Estimated by a model fitted to DFT

At the ML-estimated r²SCAN+rVV10 level, ScPt(111) [Pm-3m] with a CoSn2(100) [I4/mcm] overlayer shows an interfacial work of separation of 2.6 J/m2.

At the ML-estimated r²SCAN+rVV10 level, AuSn4(010) [Ccce] with a W(110) [Im-3m] overlayer shows an interfacial work of separation of 2.76 J/m2.